* 3C-SiC(001) with a Eu overlayer: ML-r²SCAN with HSE06 band edges (remark: this method failed a lab check) Schottky barrier to the conduction band 0.48 eV
* Sr5V3O13 (P-3): ML-HSE06 estimated bandgap energy 4.06 eV
* Ce5Cu2Th2O16 (Fddd, #70): ML-r²SCAN+U compression modulus 176 GPa
* CaY3Sc7Cr4Cu8 (Immm): ML-r2SCAN estimated bandgap energy 0.00 eV
* Cs2K2HfSn2O8(010) slab (P21, #4): ML-r2SCAN surface energy 0.48 J m-2
* Zr4Al2Co3Si7 (P63mc, #186): ML-r2SCAN plasma frequency 2.18 eV
* Hf0.7Sn0.3O1.22N0.52/WSe2 monolayer interface: ML-r²SCAN with hybrid band edges (remark: a learned potential made the glass; this method failed a lab check) conduction-edge offset (barrier for electrons) 0.30 eV
* junction between β-Al1.25In0.25Ga0.5O3 and β-Al0.25Ga1.75O3 (substrate: β-Al0.25In0.25Ga1.5O3(−201)): an ML model of a dielectric-dependent hybrid with spin–orbit coupling (remark: this method failed a lab check) conduction band offset (β-Al0.25Ga1.75O3 relative to β-Al1.25In0.25Ga0.5O3) -0.62 eV
* SrSO4 (strontium sulfate) (Pnma, #62), O_i: ML-DD-RSH-CAM (remark: further charges may be stable) (0/+) defect level above the top of the valence band 2.98 eV
* FeNi4Au3 (I4/mmm, #139): ML-r2SCAN modulus of rigidity (G) 53 GPa
* Fe3Co6Si2Ir2 (R3, #146): ML-r2SCAN heat of formation -0.23 eV per atom
* SiGe(001) with a TiCo3 overlayer: ML-r²SCAN with HSE06 band edges (remark: this method failed a lab check) Schottky barrier to the conduction band 0.60 eV
* amorphous Sb11Sn6Se67S16: ML-r²SCAN+D3 (remark: a learned potential made the glass) energy of formation -0.02 eV per atom
* Al0.25Ga0.75P/CdSe on GaSb(110): ML-HSE06 with spin–orbit coupling (remark: this method failed a lab check) conduction band offset (CdSe relative to Al0.25Ga0.75P) -0.05 eV
* Cr3As2Te6 (R3m): ML-r²SCAN+rVV10 (remark: without LO-TO splitting) ω_max(Γ) 252 1/cm
* Cd0.1875Mg0.8125S/Si on GaAs(001): ML-HSE06 with spin–orbit coupling (remark: this method failed a lab check) conduction band offset (Si relative to Cd0.1875Mg0.8125S) -0.62 eV